Estimated by a model fitted to DFT

With surrogate HSE06, we obtain for the H–Fe complex (H_i–Fe_i) in quartz (silica) in P3221 (remark: shallow levels aren't counted) a (+3/+2) defect level above the top of the valence band of 0.65 eV.

Calculations on the H–Y complex (H_i–Y_Ga) in hexagonal gallium nitride with estimated HSE06 yield an E_b for Y_Ga^× + H_i′ -> (Y_Ga–H_i)′ (positive means attraction) of 0.55 eV.

Calculations on the Hf–F complex (Hf_Mo–F_S) in 2H-molybdenum disulfide with surrogate HSE06 yield an E_b for F_S^× + Hf_Mo′′ -> (F_S–Hf_Mo)′′ (positive means attraction) of 0.78 eV.

With ML-predicted HSE06, we obtain for the Sn–Be complex (Sn_Si–Be_Si) in 4H-silicon carbide (remark: shallow levels aren't counted) a (-1/-2) defect level above the top of the valence band of 1.19 eV.

Calculations on the F–Br complex (F_i–Br_O) in θ-alumina in C2/m with ML-predicted HSE06 yield an E_b for Br_O^• + F_i^× -> (Br_O–F_i)^• (positive means attraction) of 1 eV.

With ML-predicted HSE06, we obtain for the N–In complex (N_i–In_C) in diamond (carbon) an E_b for In_C′ + N_i^× -> (In_C–N_i)′ (positive means attraction) of 0.84 eV.

Calculations on the vacancy–Te complex (V_Hf–Te_O) in monoclinic hafnium oxide in P21/c with surrogate HSE06 (remark: shallow levels aren't counted) yield a (+4/+2) defect level above the top of the valence band of 1.59 eV.

Calculations on the S–Ta complex (S_i–Ta_Zn) in zinc-blende ZnS in F-43m with ML-HSE06 (remark: shallow levels aren't counted) yield a (0/-1) defect level above the top of the valence band of 2.73 eV.